# Machine-learning estimates for possibly hypothetical materials (not first-principles results)

formula  space group  case  functional  remark  result
CuMg2InS4  I-42m, no. 121  neutral sulfur vacancy, S-rich  ML-HSE06+D3  -  ΔEf 3.1 eV
Ag2HfIrO5  P21/c, no. 14  -  ML-r2SCAN  -  predicted electronic band gap 0.0 eV
PbSn5Br12  C2/m, no. 12  -  ML-r²SCAN+rVV10  -  hole mass 1.8 m_e
LaS on CdTe(001)  -  -  ML-r2SCAN  -  areal energy density of the interface -0.1 J/m2
SiS2(110) surface  I213, no. 199  -  ML-r²SCAN+rVV10  -  surface energy per unit area 0.3 J/m2
amorphous Mg58Sb42 oxide  -  -  ML-r²SCAN+rVV10  a learned potential made the glass  density ρ 4.8 g/cc
ZnS0.5625Te0.4375–CdSe heterointerface, pseudomorphic on GaSb(001)  -  -  ML-HSE06 + SOC  this method failed a lab check  CBM of CdSe relative to ZnS0.5625Te0.4375 -0.8 eV
Cr3Ni3Pd(001) surface  Cmmm, no. 65  -  ML-r2SCAN  -  surface energy per unit area 2.1 J/m2
La2RhAu3Ge4(001) surface  P-4m2, no. 115  -  ML-r2SCAN  -  surface energy per unit area 1.1 J/m2
Li2Rh3O8  C2/m, no. 12  -  ML-r2SCAN  without LO-TO splitting  highest-frequency Γ mode without LO–TO splitting 672 1/cm
N15H16O5  P-1, no. 2  -  ML-r²SCAN+rVV10  -  hole mass 15 m_e
Nb2GaC(0001)/ScAuSn(110)  -  -  ML-r²SCAN+rVV10 with HSE06 band edges  this method failed a lab check  Schottky barrier Φn 0.2 eV
NaIn2UI6  R3, no. 146  -  ML-r²SCAN+rVV10  -  CBM effective mass 4 m_e
Ba2GaNbO6(111) surface  Fm-3m, no. 225  from the bulk band edges  ML-r2SCAN  -  ionization potential 4.8 eV
TlCd4O4  I4/m, no. 87  -  ML-r2SCAN  -  compression modulus 85 GPa
ordered BaSi2.5Ge2.5Pd3  Pmmn, no. 59  -  ML-r2SCAN  -  predicted electronic band gap 0.0 eV